These calculated values have been blurred a little, so none is exact

Compound; Symmetry; System; Functional; Remark; Result
wurtzite AlN; P63mc; vacancy left by a missing Al atom as a nearest neighbour of O at a site normally held by N; approximate HSE06; -; transition level above valence band (+1/0) 1.29 eV
monoclinic ZrO2; P21/c; Ta_Zr substitutional defect as a nearest neighbour of Y at a site normally held by Zr; approximate HSE06; -; transition level above valence band (0/-1) 5.09 eV
monoclinic HfO2; -; La_Hf-Sr_Hf complex; approximate HSE06; "the host may rearrange around La_Hf–Sr_Hf(0); the host may rearrange around La_Hf–Sr_Hf(-1)"; 0/-1 thermodynamic level (from VBM) 0.9 eV